tetragonal Ag2MgSiTe4 in I-42m, scandium incorporated on the magnesium sublattice by an ML model of the study of a defect (r2SCAN+rVV10, against HSE06's band edges) (remark: further charges may be stable) → defect formation energy (DFE) with EF at the center of the band gap, under defect-favoring growth conditions 1.25 eV